Q: What does ML-r2SCAN+SOC give for CsLaIn4I8 (space group C2/m)?
A: The coefficient α of the linear-in-k spin splitting in the conduction band is 0.000 eV Å.

Q: What does ML-DFT-r2SCAN give for Mg3HfSc12 (space group P4/mmm)?
A: The CIELAB lightness L* is 78.